crystal, symmetry, case, theory, remark, result
amorphous Zr66Si34 oxynitride with 10% N, -, -, ML-DFT-r2SCAN, a learned potential made the glass, static dielectric constant 16.0
monolayer WS2 on Cd(10-10), -, -, ML-r2SCAN+rVV10 with HSE06 band edges, this method failed a lab check, electron barrier 0.49 eV
FrRb2BrF2, P21/m, -, ML-r2SCAN+rVV10, -, mean electron effective mass 0.43 electron masses
AgScP2S6, P-31c, -, ML-r2SCAN+rVV10, -, shear modulus 16.5 GPa
FrCuCoO2, I-4m2, -, ML-DFT-HSE06, -, predicted band gap 2.86 eV
Hf9Cu2Bi3Si7, P21/c, -, ML-DFT-r2SCAN, -, shear modulus 56 GPa
monolayer α-In2Se3 (tetrahedral In down) supported on Pb (110), -, -, ML-r2SCAN+rVV10 with HSE06 band edges, this method failed a lab check, electron barrier 0.15 eV
CaMgPbO4, Pnma, -, ML-DFT-r2SCAN, -, mean linear thermal expansion at 300 K 10.8 ppm/K
KHgAlTe3, P21/c, (1 1 0)-oriented surface, ML-DFT-r2SCAN, -, ionization potential 4.92 eV
C18H22Br4O8, P-1, -, ML-r2SCAN+rVV10, -, formation energy -0.34 eV per atom
Sc15Nd16MoN48, P1, -, ML-r2SCANh, 4f levels left out, predicted band gap 1.06 eV
SrYMn2O5, P4/mmm, "neutral Y vacancy, Y-rich", ML-r2SCAN+U, -, formation energy 8.07 eV